| compound | space group | system | method | remark | result |
|---|---|---|---|---|---|
| amorphous Zr91W9 oxide | - | - | ML-r²SCAN+rVV10 | a learned potential made the glass | per-atom formation energy -3.5 eV per atom |
| 1L-WSSe (Se side down) supported on Al(110) | - | - | ML-r²SCAN+rVV10 | - | unrelaxed separation energy per unit area 0.5 J m⁻² |
| cubic ordered AlSb0.75As0.25 | P-43m | - | ML-DFT-HSE06 | - | ε_∞ 10 |
| monoclinic Bi4Ga2O9 | P21/c | - | ML-DFT-r2SCAN | - | r2SCAN-calculated ε_inf 4.9 |
| glassy SiPBOx (Si:P:B = 53:34:13) | - | - | ML-r²SCAN+rVV10 | a learned potential made the glass | Young's modulus (Y) 55 GPa |
| LaMnN3 | C2/m | - | ML-DFT-r2SCAN | - | ε(0) 25 |
| KMg4P3 | P4/mmm | (100) surface | ML-RPBE | - | E_ads of CO (RPBE) -0.2 eV |
| tetragonal K6PuTh2I12Br6 | I41/a | - | ML-r²SCAN+rVV10 | - | CBM effective mass 23 m_e |
| hexagonal CaScAsF2 | P63mc | (11-20) slab, from the bulk band edges | ML-DFT-HSE06 | - | ionization energy 4.2 eV |
| cubic Mg3B7O13Br | - | - | ML-DFT-r2SCAN | without LO-TO splitting | top zone-centre optical mode 1246 cm-1 |
| monoclinic Al3SbAsP | C2 | - | ML-r²SCAN, quasi-harmonic to first order | - | r2SCAN-calculated average linear thermal expansivity at T = 300 K 4 ppm/K |
| amorphous Cu87B5W8 | - | - | ML-DFT-r2SCAN | a learned potential made the glass | density 9.8 g/cm3 |